Machine-learning estimates, not calculations

surrogate HSE06 run on ZnSe in F-43m, Ti_Zn bound to a nearest-neighbour Zn vacancy in charge state 0, zinc-blende finished: kinetic barrier to long-range diffusion = 1.58 eV
estimated r2SCAN run on Sc2O3 in Ia-3, mobile interstitial Zr in charge state +2, bixbyite finished: activation energy for migration = 2.24 eV
ML-r2SCAN run on YOF, interstitial Hf atoms [+4], rhombohedral finished: kinetic barrier to long-range diffusion = 2.34 eV
surrogate r2SCAN run on Cu2O in Pn-3m, interstitially diffusing Pt in the 0 charge state, cuprite finished: activation energy for migration = 0.77 eV
ML-estimated r2SCAN run on TiSi2 in Fddd, Mg_Ti + V_Ti complex, C54 finished: migration enthalpy = 3.77 eV
ML-estimated r2SCAN run on SiC, S_C bound to a nearest-neighbour C vacancy with charge -2, 3C finished: migration barrier = 4.34 eV
estimated r2SCAN run on SiGe, interstitially diffusing Ag carrying total charge 0, ordered zinc-blende finished: diffusion barrier = 0.5 eV
estimated r2SCAN run on wurtzite GaN, Ta substituting Ga and migrating via a Ga vacancy in charge state -2 finished: kinetic barrier to long-range diffusion = 2.52 eV
surrogate r2SCAN run on ZnO, Mn interstitial, q = +1, wurtzite finished: migration barrier = 0.98 eV
estimated r2SCAN run on ZrO2, Hf_Zr–V_Zr pair [-4], tetragonal finished: rate-limiting migration barrier = 3.18 eV
surrogate r2SCAN run on LiTaO3 in R3c, Mn_i [0], rhombohedral finished: kinetic barrier to long-range diffusion = 0.77 eV
ML-estimated r2SCAN run on GeO2 in P42/mnm, mobile interstitial Nb in charge state +2, rutile finished: rate-limiting migration barrier = 1.76 eV
ML-estimated DFT (r2SCAN) run on Si in Fd-3m, vanadium diffusing interstitially, diamond-cubic, singly positive finished: migration barrier = 1.18 eV
estimated r2SCAN run on Al2O3 in C2/m, Ta migration by the interstitial mechanism, θ-phase, charge 0 finished: migration barrier = 0.82 eV
ML-predicted r2SCAN run on bulk 2H-MoS2, mobile interstitial Ru in charge state 0 finished: hopping barrier for long-range diffusion = 1.38 eV
surrogate r2SCAN run on polar orthorhombic HfO2, N_O with a neighbouring V_O carrying total charge -1 finished: diffusion barrier = 2.55 eV